Estimated by a model fitted to DFT

With estimated r²SCAN+rVV10, we obtain for a film of CoAl(100) on Ti2N(111) a work of separation of 5.91 J/m².
Calculations on a film of hexagonal Co(10-10) on Ba2PdF6(100) with estimated r²SCAN+rVV10 (remark: this method failed a lab check: work of separation) yield a work of separation of 0.91 J/m².
Calculations on a film of TmTl(100) on ZrB12(100) with estimated r²SCAN+rVV10 yield a work of separation of 3.76 J/m².
Calculations on the Hf(0001)/C-terminated WC(0001) (tungsten carbide type) interface with estimated r²SCAN+rVV10 (remark: this method has passed no lab check, and failed one on pairs that react) yield a work of separation of 8.07 J/m².